Machine-learning estimates, not calculations

| crystal | method | remark | result |
|---|---|---|---|
| hexagonal Re(10-10)/trigonal Er2O2Se(01-11) junction | ML-predicted r²SCAN+rVV10 | this method failed a lab check: work of separation | work per unit area to separate the interface into two free surfaces 1.5 J m-2 |
| rhombohedral HgIn(01-12)/B2 ErMg(110) junction | ML-predicted r²SCAN+rVV10 | - | work per unit area to separate the interface into two free surfaces 2.2 J m-2 |
| α-MoB(001)/tetragonal TiSb2(101) junction | ML-predicted r²SCAN+rVV10 | - | work per unit area to separate the interface into two free surfaces 2.4 J m-2 |
| fcc Pb(110)/orthorhombic Ag2BaSnS4(001) junction | ML-predicted r²SCAN+rVV10 | this method failed a lab check: work of separation | work per unit area to separate the interface into two free surfaces 0.5 J m-2 |
| cubic LaB6(111)/fcc Pd(110) junction | ML-predicted r²SCAN+rVV10 | - | work per unit area to separate the interface into two free surfaces 2.9 J m-2 |
| C40 TaGe2(10-10)/tetragonal TiAl(101) junction | ML-predicted r²SCAN+rVV10 | - | work per unit area to separate the interface into two free surfaces 3.4 J m-2 |
| fcc Co(100)/orthorhombic Si2N2O(100) junction | ML-predicted r²SCAN+rVV10 | this method failed a lab check: work of separation | work per unit area to separate the interface into two free surfaces 2.3 J m-2 |
| hexagonal Pt2B(0001)/monoclinic MgV2O6(001) junction | ML-predicted r²SCAN+rVV10 | this method failed a lab check: work of separation | work per unit area to separate the interface into two free surfaces 1 J m-2 |
| cubic Co2MnSi(211)/cubic ZrIr3(100) junction | ML-predicted r²SCAN+rVV10 | - | work per unit area to separate the interface into two free surfaces 4.8 J m-2 |
| Im-3m Ta(110) on R-3m CsICl2(10-11) | ML-predicted r²SCAN+rVV10 | this method failed a lab check: work of separation | work per unit area to separate the interface into two free surfaces 2.3 J m-2 |
| tetragonal W2B(101)/fcc Ag(111) junction | ML-predicted r²SCAN+rVV10 | - | work per unit area to separate the interface into two free surfaces 2.8 J m-2 |
| CsCl-type LiTl(100)/cubic Nb3Al2C(100) junction | ML-predicted r²SCAN+rVV10 | - | work per unit area to separate the interface into two free surfaces 2.1 J m-2 |
| tetragonal Sn(100)/hexagonal ScAl3C3(0001) junction | ML-predicted r²SCAN+rVV10 | this method failed a lab check: work of separation | work per unit area to separate the interface into two free surfaces 1.8 J m-2 |
| V(110)/MoC(10−10) (tungsten carbide type) interface | ML-predicted r²SCAN+rVV10 | this method has passed no lab check, and failed one on pairs that react | reversible work per unit area to separate the interface into two free surfaces 6.8 J m-2 |
| tetragonal CdSnAs2(110)/hexagonal WS2(0001) junction | ML-predicted r²SCAN+rVV10 | - | work per unit area to separate the interface into two free surfaces 0.2 J m-2 |
| tetragonal SrGa4(101)/hexagonal V2AlC(10-10) junction | ML-predicted r²SCAN+rVV10 | - | work per unit area to separate the interface into two free surfaces 1.8 J m-2 |
| Td-TaIrTe4(001)/tetragonal TiAl(110) junction | ML-predicted r²SCAN+rVV10 | - | work per unit area to separate the interface into two free surfaces 1.1 J m-2 |
| hexagonal Mg(10-11)/fcc Ni(110) junction | ML-predicted r²SCAN+rVV10 | - | work per unit area to separate the interface into two free surfaces 3.2 J m-2 |
| fcc Co(110)/monoclinic SrAl4O7(110) junction | ML-predicted r²SCAN+rVV10 | this method failed a lab check: work of separation | work per unit area to separate the interface into two free surfaces 1.3 J m-2 |
| P4/mmm MnPd(001) on P213 PtAl(110) | ML-predicted r²SCAN+rVV10 | - | work per unit area to separate the interface into two free surfaces 3.4 J m-2 |
| hexagonal AlB2(10-11)/hexagonal YGa2(10-11) junction | ML-predicted r²SCAN+rVV10 | - | work per unit area to separate the interface into two free surfaces 1.8 J m-2 |
| tetragonal YB4(001)/tetragonal ZrS(001) junction | ML-predicted r²SCAN+rVV10 | - | work per unit area to separate the interface into two free surfaces 1.5 J m-2 |
| chalcopyrite AgAlTe2(103)/hexagonal MoS2(0001) junction | ML-predicted r²SCAN+rVV10 | - | work per unit area to separate the interface into two free surfaces 0.2 J m-2 |
| PbFCl-type BaHBr(001)/cubic KBr(110) junction | ML-predicted r²SCAN+rVV10 | - | work per unit area to separate the interface into two free surfaces 0.3 J m-2 |
| tetragonal CdSnP2(100)/cubic BaSnO3(100) junction | ML-predicted r²SCAN+rVV10 | - | work per unit area to separate the interface into two free surfaces 1 J m-2 |
| fcc Pd(100)/tetragonal Hf2Ge(211) junction | ML-predicted r²SCAN+rVV10 | - | work per unit area to separate the interface into two free surfaces 4.8 J m-2 |
| Ce(111)/LaOCl(001) (matlockite type) interface | ML-predicted r²SCAN+rVV10 | this method failed a lab check: a work of adhesion's change between two substrates | reversible work per unit area to separate the interface into two free surfaces 0.8 J m-2 |
| CoAl(110)/YAlO3(001) (orthorhombic perovskite type) interface | ML-predicted r²SCAN+rVV10 | this method failed a lab check: a work of adhesion's change between two substrates | reversible work per unit area to separate the interface into two free surfaces 1.5 J m-2 |
| cubic RuAl(111)/orthorhombic Ru2Si(100) junction | ML-predicted r²SCAN+rVV10 | - | work per unit area to separate the interface into two free surfaces 6.2 J m-2 |
| tetragonal Nb3Si2(100)/bcc Na(110) junction | ML-predicted r²SCAN+rVV10 | - | work per unit area to separate the interface into two free surfaces 1.2 J m-2 |
| Na(110)/In2O3(0001) (corundum structure) interface | ML-predicted r²SCAN+rVV10 | this method failed a lab check: a work of adhesion's change between two substrates | reversible work per unit area to separate the interface into two free surfaces 1.7 J m-2 |
| bcc Mo(110)/rhombohedral GeSb2Te4(0001) junction | ML-predicted r²SCAN+rVV10 | this method failed a lab check: work of separation | work per unit area to separate the interface into two free surfaces 1.9 J m-2 |